compound; functional; remark; n-SBH [eV]
B2 PrMg (110)/zircon-type HfSiO4 (101) contact; ML-r2SCAN+rVV10 with HSE06 band edges; "this method failed a lab check; 4f levels left out"; 2.36
Fm-3m VN(100) on Pnma LaAsTe(001); ML-r2SCAN+rVV10 with HSE06 band edges; this method failed a lab check; 0.11